Estimated by a model fitted to DFT

2H-WSe2 in P63/mmc, interstitial N atom adjacent to an interstitial Mn atom; estimated HSE06; association energy for Mn_i⁺ + N_i⁰ → (Mn_i–N_i)⁺ (energy released on pairing): 1.52 eV
hexagonal La2O3 in P-3m1, Hf on La's site next to interstitial Li; ML-HSE06; association energy for Fermi energy at the conduction band edge (energy released on pairing): 0.28 eV